ML-r2SCAN predicts that NiGeTe [Pca21, #29] has a resistivity at 300 K of 39.3 μΩ cm.
ML-r2SCAN with HSE06 band edges predicts that a Li-for-Zn substitution in ZnCd2O3 [R-3m, #166] (remark: further charges may be stable) has a transition level above valence band (0/-1) of 0.19 eV.
ML-r2SCAN+rVV10 predicts that Y8ZrBe8Mo3O28 [P-421m, #113] has a static dielectric constant of 18.5.
ML-r2SCAN predicts that Gd2OsO5 [P21/c, #14] has a formation energy of -2.72 eV per atom.
ML-r2SCAN predicts that a Cr/β-Ga2O3(010) Schottky junction has an interface energy of 1.85 J/m².
ML-r2SCAN gives Mg9U3Ti2V5B6 [R-3m, #166] a plasma frequency of 2.18 eV.
ML-r2SCAN predicts that KAc2TiB4 [R-3m] has a formation energy of -0.31 eV per atom.
ML-HSE06 + SOC predicts that the junction between GeSn (Sn content 12.5%) and Si0.21875Ge0.65625Sn0.125 on a (001) Si0.75Ge0.25 substrate (remark: this method failed a lab check) has an electron barrier from the first layer into the second of -0.05 eV.
ML-r2SCAN+rVV10 with HSE06 band edges predicts that an AuZn(110) (Pm-3m) contact to TeO3(12-32) (R-3c) (remark: this method failed a lab check) has an electron barrier of -0.23 eV.
ML-r2SCAN predicts that TiRhZn [Cm, #8] has a plasma frequency of 2.91 eV.
an ML model of a dielectric-dependent hybrid + SOC predicts that the junction between β-(Al0.375Ga0.625)2O3 and β-(Al0.75Ga0.25)2O3 on a (010) β-Ga2O3 substrate (remark: this method failed a lab check) has an electron barrier from the first layer into the second of 0.69 eV.
ML-r2SCAN+rVV10 predicts that BaAgCrTe3 [Cmmm] has a formation energy of -0.86 eV per atom.
ML-HSE06 predicts that BaCaMn2P2Pb4 [I-42m, #121] has an estimated band gap of 0.00 eV.
ML-r2SCAN with hybrid band edges gives amorphous Si0.7Hf0.3O1.71N0.19 on InP (remark: a learned potential made the glass; this method failed a lab check) an electron barrier of 3.73 eV.
ML-r2SCAN+U gives Y2Mn4S5O5 [Amm2, #38] a formation energy of -2.00 eV per atom.
ML-HSE06 predicts that YRhTeSe6 [P-31c, #163] has an electronic permittivity of 12.4.
ML-r2SCAN gives NaSc2O3 [P63/mmc, #194] a formation energy of -3.10 eV per atom.
ML-r2SCAN gives largely disordered CaCd on amorphous HfSiO4 (remark: a learned potential made the glass) a unrelaxed work of separation of 2.47 J/m².
ML-HSE06 predicts that Cu4O(PO4)2 [Pnma, #62] has an estimated band gap of 3.68 eV.
ML-r2SCAN+rVV10 predicts that Si2TeS3 [C2, #5] (temperature: 300) has a mean lattice thermal conductivity with one isotope of each element at 300 K by the Boltzmann equation in r2SCAN of 7.6 W/(m K).
ML-G0W0 with spin-orbit coupling predicts that CuAlP2S6 [P21/c, #14] has an estimated band gap of 3.50 eV.
ML-r2SCAN gives Na5Co2Se4Br [F-43m, #216] a hole mass of 6.0 m_e.
ML-r2SCAN gives Ca2YRuO6 [P-42m] an estimated band gap of 1.12 eV.
ML-r2SCAN+rVV10 with HSE06 band edges gives ZrN(100)/1L SnSe (remark: this method failed a lab check) an electron barrier of 0.18 eV.